Machine-learning estimates, not calculations

crystal; system; method; remark; result
fluorite CaF2; Ni on the Ca site next to a Na atom at an interstitial site; estimated HSE06; shallow levels aren't counted; location of ε(0/-1) above the valence band edge 7.09 eV
bixbyite Y2O3; substitutional tin on the yttrium sublattice paired with a hydrogen interstitial; ML-estimated HSE06; shallow levels aren't counted; transition level below conduction band (+2/0) 2.62 eV
4H-SiC; Pt on C's site next to Pt on Si's site; ML-estimated HSE06; -; association energy for Pt_C(0) + Pt_Si(-1) → Pt_C–Pt_Si(-1) 2 eV
germanium; 1NN complex of In on the Ge sublattice with the Mn interstitial; ML-predicted HSE06; -; binding energy (positive if they attract) (In_Ge(-1) + Mn_i(+2) → In_Ge–Mn_i(+1)) 0.83 eV
monoclinic HfO2; complex of aluminum substituting for hafnium and tellurium on the oxygen site; estimated HSE06; -; binding energy of the pair in charge state +7 3.87 eV
sinoite (Si2N2O); Re_Si-Mn_i complex; surrogate HSE06; -; energy released by the reaction Re_Si(+1) + Mn_i(+1) → Re_Si–Mn_i(+2) 0.04 eV
CuAu-type InGaAs2; nearest-neighbor pair of Zn substituting for Ga and K in place of one In atom, an ordered alloy; surrogate HSE06; -; equilibrium binding energy at the conduction band's bottom -0.54 eV
bulk hexagonal BN; N substituting for B paired with a Na atom occupying a B site; ML-HSE06; shallow levels aren't counted; 0/-1 level, VBM-referenced 2.48 eV
bulk 2H-WS2; W vacancy and Se at a site normally held by S side by side; ML-estimated HSE06; -; binding energy (positive if they attract) (Se_S(0) + v_W(0) → Se_S–v_W(0)) 0.19 eV
wurtzite AlN; complex of tantalum at an aluminum site and a V_Al vacancy; surrogate HSE06; -; binding energy at E_F = mid-gap 3.59 eV
Si-I; manganese interstitial beside a chromium interstitial; ML-predicted HSE06; -; complex binding energy for total charge +2 0.35 eV
AlAs; interstitial La atoms with charge +1, zinc-blende; ML-r2SCAN; -; migration barrier 1.47 eV
Hf0.5Zr0.5O2 in hafnia's polar orthorhombic form, with Hf and Zr in alternate (001) planes; B on Zr's site next to Hf on O's site; ML-predicted HSE06; -; energy released by the reaction B_Zr(-3) + Hf_O(-2) → B_Zr–Hf_O(-5) 1.64 eV
wurtzite GaN; La_Ga-Li_Ga pair; estimated HSE06; shallow levels aren't counted; CBM-referenced depth of ε(-1/-2) 1.68 eV
β-Ga2O3; Ag-on-Ga substitution paired with one Fe atom in place of a host Ga atom at nearest-neighbour distance; ML-HSE06; -; fixed-charge binding energy for Ag_Ga(-1) + Fe_Ga(0) → Ag_Ga–Fe_Ga(-1) 0.26 eV
rutile SnO2; O monovacancy immediately neighbouring Cl at an interstitial site; ML-HSE06; shallow levels aren't counted; transition level for +3/+1 relative to the VBM 1.74 eV